Q: What does ML-r2SCAN+rVV10 give for amorphous Si54Ta31Ca15 oxynitride with 59% N (remark: a learned potential made the glass)?
A: The formation energy is -1.92 eV/atom.

Q: What does ML-r2SCAN give for Ag1 Ba2 Cs1 I3 N7 (C2)?
A: The bulk modulus is 18.5 GPa.

Task: estimate the ML-r2SCAN result for the (113) surface of VMnPd2 (P4/mmm).
Answer: surface energy 1.90 J/m2

Q: What does ML-r2SCAN give for C1 Mg1 Ti2 (P6_3/mmc)?
A: The shear modulus is 54 GPa.

Q: What does ML-HSE06 give for F_{S} in aluminium thiophosphate (P-42c) (remark: further charges may be stable)?
A: The transition level above valence band (0/-1) is 1.90 eV.

Task: estimate the ML-r2SCAN result for La–Zr–Sc–O glass (17.8 at.% La, 10.6 at.% Zr, 9.5 at.% Sc and 62.1 at.% O) (remark: a learned potential made the glass).
Answer: static dielectric constant 24.2

Task: estimate the ML-r2SCAN result for O14 Pa3 Ta1 Th2 (C2/c).
Answer: static dielectric constant 28.9

Task: estimate the ML-r2SCAN result for fluorine in gold at 800 K.
Answer: free energy of segregation to grain boundaries -0.43 eV

Q: What does ML-r2SCAN give for Co1 W5 Zr3 (Aem2)?
A: The bulk modulus is 213 GPa.

Task: estimate the ML-r2SCAN+rVV10 result for the cubic ErSb (100)/cubic Ti2C (100) interface (remark: this method failed a lab check).
Answer: work of separation 1.79 J/m²

Task: estimate the ML-r2SCAN result for crystalline Mo3VC4 on amorphous HfSiO4 (remark: a learned potential made the glass).
Answer: unrelaxed work of separation 0.70 J/m²

Task: estimate the ML-HSE06 with spin–orbit coupling result for the AlAs–AlSbP (P fraction 0.0625) heterointerface, coherently strained to (001)-oriented Sn (remark: this method failed a lab check).
Answer: electron barrier from the first layer into the second 0.48 eV